Learned estimates of DFT results for known or invented materials (not first-principles results)

B6As(01-12) (R-3m) covered by CeO2(111) (Fm-3m) / ML-r2SCAN+rVV10 / shortest interatomic distance across the interface: 1.40 angstrom